Machine-learning estimates for real and hypothetical materials (not simulated directly)

| compound | space group | case | theory | result |
|---|---|---|---|---|
| Ca$_2$LuSbO$_6$ | P1 | (010) slab | ML-r2SCAN | predicted gap at face 2.78 eV |
| Tl$_2$PoBr$_4$ | I4/m | - | ML-r²SCAN+rVV10 | electron mass (in the ab plane) 0.94 m_e |